Surrogate-model predictions

At the surrogate HSE06 level, substitutional B on the Zr sublattice paired with an O_i interstitial in monoclinic ZrO2 shows a binding energy of the complex formed via B_Zr(-1) + O_i(-2) → B_Zr–O_i(-3) of 0.41 eV.
At the estimated HSE06 level, the Sn_Si-Sr_Si complex in α-quartz SiO2 shows a pair binding energy at total charge -1 of 0.36 eV.
According to ML-predicted HSE06, the nearest-neighbour configuration of an extra Ni atom between lattice sites and Na on the In sublattice in CuAu-I ordered InGaAs2 in P-4m2 (an ordered alloy) has a pair binding energy at total charge 0 of 1.53 eV.
According to surrogate HSE06, one Li atom in place of a host Al atom directly beside Ca on the Al sublattice in α-Al2O3 in R-3c has a binding energy (attraction positive) for Ca_Al(-1) + Li_Al(-1) → Ca_Al–Li_Al(-2) of 0.25 eV.
At the estimated HSE06 level, N substituting for C beside an In atom occupying a Si site in 4H-SiC shows a neutral complex dissociation energy of 3.93 eV.
At the ML-estimated HSE06 level, the first-neighbour pair formed by the Be_Hf substitutional defect and substitutional Sr on the Hf site in monoclinic HfO2 shows a binding energy of the neutral pair of 2.13 eV.
According to estimated HSE06, the C_O-F_O pair in rutile SnO2 has a charge-conserving binding energy for C_O(-1) + F_O(+1) → C_O–F_O(0) of 0.72 eV.
At the surrogate hybrid DFT (HSE06) level, a vanadium interstitial defect neighboring a vanadium interstitial defect in diamond cubic elemental silicon in Fd-3m, cubic shows an E_bind (EF at the CBM, positive = bound) of 1.5 eV.
According to ML-HSE06, the Na_Al-Zr_Al complex in wurtzite AlN has an energy released by the reaction Na_Al(-1) + Zr_Al(+1) → Na_Al–Zr_Al(0) of 0.81 eV.
According to ML-predicted HSE06, Hf in place of one Ga atom paired with Mn in place of one Ga atom in wurtzite GaN has a binding energy (positive if they attract) (Hf_Ga(+1) + Mn_Ga(-1) → Hf_Ga–Mn_Ga(0)) of 0.62 eV.
At the ML-predicted HSE06 level, the Ga-on-Mg substitution adjacent to the Sc_Mg substitutional defect in rock-salt MgO shows a binding energy (positive if they attract) (Fermi level at mid-gap) of -0.41 eV.
At the ML-predicted HSE06 level, a complex of beryllium substituting for indium and tin on the indium site in bixbyite In2O3 shows a E_B (neutral) of 1.89 eV.
According to surrogate HSE06, a nearest-neighbor pair of Zn substituting for Hf and Be replacing a Hf atom in HfSiO4 in I41/amd has a binding energy (positive if they attract) (Be_Hf(-1) + Zn_Hf(-2) → Be_Hf–Zn_Hf(-3)) of -0.03 eV.
At the surrogate HSE06 level, a complex of Be occupying one Ga site and Fe occupying one Ga site at nearest-neighbour separation in zinc-blende GaP shows a defect-pair binding energy for Be_Ga(-1) + Fe_Ga(-1) → Be_Ga–Fe_Ga(-2) of -0.34 eV.
According to surrogate HSE06, the Cl_O-H_i complex in anatase TiO2 has a charge-neutral pair binding energy of -0.04 eV.
At the surrogate HSE06 level, a nearest-neighbor pair of a Sb atom occupying a Ge site and Mg at a Ge site in quartz-type GeO2 shows a binding energy (attraction positive) for Mg_Ge(-2) + Sb_Ge(+1) → Mg_Ge–Sb_Ge(-1) of 1.68 eV.
At the ML-estimated HSE06 level, a nearest-neighbor pair of phosphorus on the gallium site and substitutional nitrogen on the oxygen sublattice in beta-Ga2O3 in C2/m shows a binding energy (attraction positive) for N_O(-1) + P_Ga(+2) → N_O–P_Ga(+1) of 1.59 eV.
At the ML-HSE06 level, substitutional fluorine on the oxygen sublattice paired with lithium in place of one strontium atom in tetragonal SrTiO3 shows a E_B (neutral) of 3.09 eV.
At the ML-estimated HSE06 level, a nearest-neighbor pair of a Br_Ge substitution and a Bi atom occupying a Ge site in diamond-cubic Ge in Fd-3m shows a binding energy at E_F = the conduction band's bottom of 1.12 eV.